Rough figures, taken from calculations and perturbed at random

crystal & system & theory & binding energy (positive if they attract) (C_O(+3) + Y_Hf(-1) → C_O–Y_Hf(+2)) [eV] \\
\hline
monoclinic HfO2 & Y occupying one Hf site immediately neighbouring C at a site normally held by O & approximate HSE06 & 1.25 \\